Machine-learning estimates for materials that may not exist

ML-DFT (r2SCAN) gives tetragonal barium gold oxide (Ba₅Au₂O₈) (I4/mmm) a vibrational free energy F_vib at T = 50 K of 44.0 meV/atom.
ML-DFT (r2SCAN) predicts that tetragonal copper zinc gallium sulfide (CuZn₂GaS₄) (I4̄) has a vibrational free energy F_vib at T = 50 K of 39.6 meV/atom.
ML-DFT (r2SCAN) gives rhombohedral lanthanum scandium aluminum selenide (La₂ScAlSe₆) (R3) a vibrational free energy F_vib at T = 50 K of 25.5 meV/atom.
ML-DFT (r2SCAN) predicts that cubic titanium manganese iridium silicide (TiMnIrSi) (F4̄3m) has a vibrational free energy F_vib at T = 50 K of 46.6 meV/atom.
ML-r2SCAN+rVV10 predicts that rhombohedral BiAuP₂Se₆ (R3̄) has a vibrational free energy F_vib at T = 50 K of 28.4 meV/atom.
ML-r2SCAN+rVV10 predicts that monoclinic cesium barium zirconium sulfide (Cs₂BaZrS₄) (P2/m) has a vibrational free energy F_vib at T = 50 K of 25.6 meV/atom.
ML-DFT (r2SCAN) gives tetragonal rhodium calcium telluride (RhCaTe) (P4₂/ncm) a vibrational free energy F_vib at T = 50 K of 23.2 meV/atom.
ML-r2SCAN+rVV10 gives Ba2Sr2CaZnSb4 (Cmc21) a vibrational free energy F_vib at T = 50 K of 17.5 meV/atom.
ML-r2SCAN+U predicts that Ti4O5 (I4/m) has a vibrational free energy F_vib at T = 50 K of 67.1 meV/atom.
ML-DFT (r2SCAN) predicts that hexagonal gadolinium manganese aluminum sulfide (Gd₃MnAlS₇) (P6₃) has a vibrational free energy F_vib at T = 50 K of 37.4 meV/atom.
ML-DFT (r2SCAN) gives monoclinic Ba₂SiTe₄ (P2₁) a vibrational free energy F_vib at T = 50 K of 18.9 meV/atom.
ML-DFT (r2SCAN) predicts that orthorhombic barium tin fluoride (BaSnF₄) (Amm2) has a vibrational free energy F_vib at T = 50 K of 34.4 meV/atom.
ML-r2SCAN+rVV10 gives tetragonal barium cadmium selenide (Ba₃CdSe₄) (P4/mmm) a vibrational free energy F_vib at T = 50 K of 16.3 meV/atom.
ML-DFT (r2SCAN) gives ZnPtReO6 (P312) a vibrational free energy F_vib at T = 50 K of 68.2 meV/atom.
ML-DFT (r2SCAN) predicts that tetragonal BeP₂O₆ (I4̄2d) has a vibrational free energy F_vib at T = 50 K of 110.1 meV/atom.
ML-r2SCAN+rVV10 gives orthorhombic Rb₂CdSiS₄ (Fddd) a vibrational free energy F_vib at T = 50 K of 34.8 meV/atom.